Surrogate-model predictions

Sr2TiO4(110)/Sr2ZnN2(110) interface by ML-estimated r2SCAN+rVV10 -> work of separation W_sep 1.44 J/m2
Y2C(10-14)/ScN(100) interface by ML-estimated r2SCAN+rVV10 (remark: this method failed a lab check: work of separation) -> work of separation W_sep 1.49 J/m2
P42/mnm NiF2(110) on F-43m GaN(100) by ML-estimated r2SCAN+rVV10 -> work of separation W_sep 2.49 J/m2
YCu5(0001)/Li(100) interface by ML-estimated r2SCAN+rVV10 -> work of separation W_sep 2.11 J/m2
NbSb2(10-1)/TaO2(110) interface by ML-estimated r2SCAN+rVV10 -> work of separation W_sep 0.89 J/m2
I4/mmm In(001) on P-31m Li2ZrF6(10-10) by ML-estimated r2SCAN+rVV10 (remark: this method failed a lab check: work of separation) -> work of separation W_sep 0.2 J/m2
P6322 Ni3N(10-11) on I4/mmm MoSi2(101) by ML-estimated r2SCAN+rVV10 -> work of separation W_sep 5.25 J/m2
Pmmn Cu3Sn(100) on Cmc21 Zn2PN3(100) by ML-estimated r2SCAN+rVV10 (remark: this method failed a lab check: work of separation) -> work of separation W_sep 1.36 J/m2